Surrogate-model predictions

Calculations on P63/mmc WSe2(0001) on R-3 MnTiO3(0001) with ML-estimated r2SCAN+rVV10 yield a work of separation W_sep of 0.45 J m⁻².

With ML-estimated r2SCAN+rVV10, we obtain for the orthorhombic LaRh(010)/cubic BaMoO₃(100) interface a work of separation W_sep of 3.14 J m⁻².

With ML-estimated r2SCAN+rVV10, we obtain for the cubic BaF₂(111)/hexagonal CdS(0001)A interface a work of separation W_sep of 0.54 J m⁻².

Calculations on P-3m1 NiTe2(0001) on P6222 NbSi2(10-10) with ML-estimated r2SCAN+rVV10 yield a work of separation W_sep of 1.69 J m⁻².

With ML-estimated r2SCAN+rVV10, we obtain for Fm-3m CoSi2(111) on Im-3m Nb(100) a work of separation W_sep of 4.39 J m⁻².

With ML-estimated r2SCAN+rVV10, we obtain for the orthorhombic Ti₆Ge₅(110)/cubic MgAu(110) interface a work of separation W_sep of 2.22 J m⁻².

Calculations on the MAX-phase Ti₂GaN(0001)/marcasite-type CuSe₂(101) interface with ML-estimated r2SCAN+rVV10 yield a work of separation W_sep of 4.38 J m⁻².

Calculations on P63/mmc Re(10-10) on Pm-3m Ca3SnO(110) with ML-estimated r2SCAN+rVV10 (remark: this method failed a lab check: work of separation) yield a work of separation W_sep of 1.88 J m⁻².

Calculations on the orthorhombic YSi(001)/hexagonal NbB₂(0001) interface with ML-estimated r2SCAN+rVV10 yield a work of separation W_sep of 3.22 J m⁻².

With ML-estimated r2SCAN+rVV10, we obtain for the cubic ZrRh₃(100)/hexagonal InGaO₃(0001) interface (remark: this method failed a lab check: work of separation) a work of separation W_sep of 2.36 J m⁻².

With ML-estimated r2SCAN+rVV10, we obtain for the trigonal CaZn₂As₂(0001)/monoclinic ZrS₃(001) interface a work of separation W_sep of 0.43 J m⁻².

Calculations on the rhombohedral As(0001)/body-centered tetragonal In(001) interface with ML-estimated r2SCAN+rVV10 yield a work of separation W_sep of 0.52 J m⁻².

Calculations on P63/mcm Sc5Ge3(0001) on P63mc CdS(0001)A with ML-estimated r2SCAN+rVV10 (remark: this method failed a lab check: work of separation) yield a work of separation W_sep of 2.19 J m⁻².

With ML-estimated r2SCAN+rVV10, we obtain for the rhombohedral trifluoride-type AlF₃(101̄0)/Rh(111) interface (remark: this method failed a lab check: a work of adhesion's change between two substrates) a work of separation W_sep of 0.25 J m⁻².

With ML-estimated r2SCAN+rVV10, we obtain for P63/mmc PdTe(10-10) on Fdd2 Y3Ge5(001) a work of separation W_sep of 1.55 J m⁻².

With ML-estimated r2SCAN+rVV10, we obtain for the hexagonal NbN(101̄0)/rock-salt InTe(111) interface a work of separation W_sep of 0.83 J m⁻².